Task: estimate the ML-r2SCAN meta-GGA result for YBr3 (P63/mmc).
Answer: effective hole mass parallel to the ab plane 2.7 m₀